Approximate values: calculated results with some random noise added.

[approximate r²SCAN+rVV10 with HSE06 band edges] The n-type Schottky barrier height for Ta (110) in contact with CaF₂ (111) is 3.02 eV.
We report the approximate r2SCAN interfacial segregation energy relative to bulk GaAs for Te incorporated on the As sublattice at the AlAs-on-GaAs(001) interface (impurity sheet density 1.56×10¹⁴ cm⁻²) as 0.06 eV.
In this work, the ideal work of separation (W_sep) for Na(110) on NbC(001) (rock salt structure) at the approximate r²SCAN+rVV10 level is about 1.1 J m⁻².
For a system consisting of Ca at the Al position complexed with interstitial H in alpha-Al₂O₃, the approximate HSE06 transition level ε(+/0) measured down from the CBM is 7.55 eV.
